1. Ta-Ru-Al compound Ta$_{4}$Ru$_{5}$Al in P4/mmm, (111) surface: ML-r²SCAN energy of adsorption of NH$_{3}$ (r²SCAN meta-GGA) -1.4 eV
2. Sr in Fm$\bar{3}$m, (111) surface: ML-r²SCAN energy of adsorption of CO (r²SCAN meta-GGA) -1.5 eV